Output of a DFT surrogate for materials that may not exist

ML-r²SCAN run on Ba2Bi2O5 [P21/c], at 300 K finished: 90% thermal conductivity accumulation frequency = 293 cm-1
ML-r2SCAN+rVV10 run on Mg1 Sb4 Se7 [P3̄m1], for T = 300 K finished: 90% thermal conductivity accumulation frequency = 112 cm-1
ML-r2SCAN+rVV10 run on Ca3 O5 Ti1 [I4/mcm], for T = 300 K finished: 90% thermal conductivity accumulation frequency = 305 cm-1
ML-r²SCAN run on GaNbO4 [P2/c], at 300 K finished: 90% thermal conductivity accumulation frequency = 266 cm-1